Learned estimates of DFT results for real and hypothetical materials.

Calculations on InGe₃TeAuSe₄ in Cmcm, No. 63 with ML-r2SCAN yield an electronic dielectric constant of 16.3.
Calculations on K₃LaYPuSe₆ in C2/m, No. 12 with ML-r2SCAN and r2SCAN+rVV10 yield an electronic dielectric constant of 4.95.
With ML-r2SCAN, we obtain for ZnGeTeO₆ in P3̄1c, No. 163 an electronic dielectric constant of 3.91.
Calculations on Zn20Cu3Ni9O32 in P2 with ML-HSE06 yield an electronic dielectric constant of 4.37.
Calculations on K₂CaPbF₆ in P2₁/c, No. 14 with ML-r2SCAN yield an electronic dielectric constant of 2.30.
With ML-HSE06, we obtain for GdNb₇O₁₉ in P6̄c2, No. 188 an electronic dielectric constant of 5.10.
With ML-r2SCAN+U and HSE06, we obtain for Ca₂CoSbO₆ in C2/m, No. 12 an electronic dielectric constant of 4.54.
Calculations on CsNaHfF₆ in P3̄, No. 147 with ML-HSE06 yield an electronic dielectric constant of 1.98.
With ML-HSE06, we obtain for Cd₃SnO₅ in P4/nmm, No. 129 an electronic dielectric constant of 4.29.
With ML-HSE06, we obtain for La₂Fe₂S₅ in Cmc2₁, No. 36 an electronic dielectric constant of 7.68.
With ML-HSE06, we obtain for Be2SeS in I-42d an electronic dielectric constant of 5.25.
With ML-HSE06, we obtain for MgRuF₆ in R3̄, No. 148 an electronic dielectric constant of 2.38.
Calculations on Ga₄Al₄S₁₁ in P2₁3, No. 198 with ML-r2SCAN yield an ε_elec from r2SCAN of 5.07.
Calculations on NaBa₂PuO₆ in Fm3̄m, No. 225 with ML-r2SCAN0 yield an electronic dielectric constant of 3.66.
Calculations on ordered Ba₁.₅Sr₀.₅GeIrO₆ in P1̄, No. 2 with ML-r2SCAN and HSE06 yield an electronic dielectric constant of 5.09.
With ML-HSE06, we obtain for SrCa₃Hf₃O₁₂ in I4/mmm, No. 139 an electronic dielectric constant of 3.72.
With ML-r2SCAN, we obtain for LiCeBiS₄ in Imma, No. 74 an ε_elec from r2SCAN of 7.47.
With ML-r2SCAN, we obtain for AgAl5Se4S4 in P-42m an ε_elec from r2SCAN of 5.06.
With ML-r2SCAN+U and HSE06, we obtain for In₄Ru₈Se₃O₂₁ in P4mm, No. 99 an electronic dielectric constant of 6.36.
With ML-r2SCAN, we obtain for SrYInBr₆ in P3̄1c, No. 163 an ε_elec from r2SCAN of 3.37.
With ML-HSE06, we obtain for indium antimonate (InSbO₄) in Amm2, No. 38 an electronic dielectric constant of 3.87.
With ML-r2SCAN, we obtain for CsCuMnF₆ in C2/c, No. 15 an electronic dielectric constant of 2.56.
Calculations on Ba3InRu2O9 in P1 with ML-HSE06 yield an electronic dielectric constant of 5.74.
Calculations on Mg₂₃SnN₁₆ in P1, No. 1 with ML-HSE06 yield an electronic dielectric constant of 5.54.